Surrogate-model predictions

{"compound": "R-3 CaSnO3(0001) on P-3m1 HfS2(0001)", "method": "ML-estimated r²SCAN+rVV10", "interface separation energy [J/m^2]": 0.4}
{"compound": "ZrAl3(001)/Y2C3(100)", "method": "ML-estimated r²SCAN+rVV10", "interface separation energy [J/m^2]": 2.3}
{"compound": "LaRh(001)/Sb2Se3(100)", "method": "ML-estimated r²SCAN+rVV10", "remark": "this method failed a lab check: work of separation", "interface separation energy [J/m^2]": 1.9}
{"compound": "cubic LaAlO3(100)/NaLuS2(10-14)", "method": "ML-estimated r²SCAN+rVV10", "interface separation energy [J/m^2]": 1.6}
{"compound": "La(001)/CeO2(111)", "method": "ML-estimated r²SCAN+rVV10", "remark": "this method failed a lab check: a work of adhesion's change between two substrates", "work of interfacial separation per unit area [J/m^2]": 2.4}
{"compound": "R-3m Pt3Te4(0001) on P-6m2 InSe(0001)", "method": "ML-estimated r²SCAN+rVV10", "remark": "this method failed a lab check: work of separation", "interface separation energy [J/m^2]": 0.3}
{"compound": "Ca(001)/HfN(001)", "method": "ML-estimated r²SCAN+rVV10", "remark": "this method has passed no lab check, and failed one on pairs that react", "work of interfacial separation per unit area [J/m^2]": 1.4}
{"compound": "Tb(10-11)/V(100)", "method": "ML-estimated r²SCAN+rVV10", "interface separation energy [J/m^2]": 2.9}
{"compound": "Ni(100)/AlSb(110)", "method": "ML-estimated r²SCAN+rVV10", "remark": "this method failed a lab check: work of separation", "interface separation energy [J/m^2]": 2.6}
{"compound": "Co2FeAl(100)/FePt(001)", "method": "ML-estimated r²SCAN+rVV10", "interface separation energy [J/m^2]": 5.9}
{"compound": "rhombohedral InSe(0001)/MgBr2(0001)", "method": "ML-estimated r²SCAN+rVV10", "interface separation energy [J/m^2]": 0.2}
{"compound": "P4/mmm TiAl(101) on R-3c InF3(0001)", "method": "ML-estimated r²SCAN+rVV10", "remark": "this method failed a lab check: work of separation", "interface separation energy [J/m^2]": 2.3}